formula & symmetry & case & functional & remark & formation energy of the defect with the Fermi level at mid-gap, under growth conditions that favour it [eV] \\
\hline
CuV2O6 & Pbcn & interstitial H & an ML model of the study of a defect (r2SCAN, against HSE06's band edges, with one trapped carrier's self-interaction removed) & further charges may be stable & -0.21 \\
Ag2Cr2AsS6 & C2/m & Rh on S's site & an ML model of the study of a defect (r2SCAN, against HSE06's band edges) & further charges may be stable & 2.99 \\